| Compound | Symmetry | Theory | Remark | Highest zone-center phonon frequency [cm-1] |
|---|---|---|---|---|
| MgTiZnNi4Mo2O14 | P-1, triclinic | ML-r2SCAN+U | without LO-TO splitting | 860 |
| intermetallic CaIr2 | P3m1, trigonal | ML-r2SCAN meta-GGA | without LO-TO splitting | 248 |